Values estimated by a neural network for known or invented materials

Task: estimate the ML-r²SCAN+U result for VSn2O6 (space group No. 31).
Answer: hole mass 7.3 m_e